Surrogate-model predictions for known or invented materials (not first-principles results)

ML-r²SCAN run on Mg4ThN4 in P-1, neutral N vacancy, N-rich finished: E_f = 3.01 eV
ML-r²SCAN run on LaRhPtIn in P-6m2, neutral Pt-site vacancy (V_Pt), μ_Pt at the Pt-rich limit finished: E_f = 1.65 eV